1. LaTaInO3 (space group R-3m): ML-r2SCAN estimated band gap 0.00 eV
2. glassy Zr0.66Hf0.26Ti0.08OxNy (N/(N+O) = 0.32): ML-r2SCAN (remark: a learned potential made the glass) static dielectric constant 27.0
3. SrClF (space group P4/nmm), F self-interstitial (F_i): ML-r2SCAN with HSE06 band edges (remark: further charges may be stable) transition level above valence band (0/-1) 2.31 eV
4. V6Ga2C (space group Immm), Ga migration by the interstitial mechanism, path: the easiest: ML-r2SCAN on a learned potential's paths migration barrier 0.59 eV
5. Rb2InAlSn4 (space group P21): ML-r2SCAN estimated band gap 0.62 eV
6. Ba7SrSn8O16 (space group P1), Ba vacancy (V_Ba), in the growth that favours it most: ML-r2SCAN with HSE06 band edges (remark: further charges may be stable) formation energy with Fermi level in mid gap 1.37 eV
7. Sc2CrO4 (space group P41): ML-r2SCAN+U mean electron mass 4.5 electron masses
8. Zr(C2O4)2·2H2O (space group C2/c), (33-1) surface, from the bulk band edges: ML-r2SCAN+rVV10 ionization potential 7.57 eV
9. Ca4SSe3 (space group F222), (101) surface: ML-r2SCAN+rVV10 ionization potential 5.05 eV
10. BaLaScZrO6(40-41) (space group R3): ML-r2SCAN ionization potential 5.35 eV
11. NaFe2(SO3)2(OH)·H2O (space group P-1), at 300 K: ML-r2SCAN+U isotopically pure lattice thermal conductivity 1.70 W/(m K)
12. junction between KNbO3 and Ba0.5Sr0.5Hf0.25Ti0.75O3, strained to BaTiO3 (001): an ML model of a dielectric-dependent hybrid + SOC (remark: this method failed a lab check) electron barrier from the first layer into the second 0.62 eV
13. Ba3Mn2GeO9 (space group Pnma), at 300 K: ML-r2SCAN isotopically pure lattice thermal conductivity 4.0 W/(m K)
14. CrHf–a-HfSiO4 interface, with 2 O/nm² at the interface: ML-r2SCAN (remark: a learned potential made the glass) unrelaxed work of separation 2.51 J/m²
15. Rb7B14As2Ru3Pt7 (space group P4/nmm), neutral B vacancy (V_B), B-rich: ML-r2SCAN+rVV10 defect formation energy 2.24 eV
16. La2Te3 (space group R3m), Sm substitutional on La (Sm_La), in the growth that favours it most: ML-r2SCAN+rVV10 with HSE06 band edges (remark: further charges may be stable) formation energy with Fermi level in mid gap 0.14 eV
17. Ca3Cu4Ge4 (space group Immm): ML-r2SCAN resistivity at 300 K 21.1 μΩ cm
18. Cr2CoGa3(0001) (space group R-3m): ML-r2SCAN work function 4.27 eV
19. junction between GaAs and In0.9375Ga0.0625As0.875P0.125, strained to Ge (001): ML-HSE06 + SOC (remark: this method failed a lab check) hole barrier from the first layer into the second -0.25 eV
20. Sn3S4 (space group Fd-3m), Sn and S on each other's sites, charge: 0: ML-r2SCAN energy to exchange two nearby atoms 2.08 eV
21. Na6ZnAs (space group P4/mmm): ML-r2SCAN bulk modulus 14.4 GPa
22. Mn3SiO4F2 (space group Pnma), (100) surface, from the bulk band edges: ML-r2SCAN+U ionization potential 5.93 eV
23. Cs7Sc6Cu7Se2S14 (space group R3): ML-r2SCAN+rVV10 energy of formation -1.48 eV per atom
24. C13H19NO4S (space group P21): ML-HSE06 estimated band gap 5.31 eV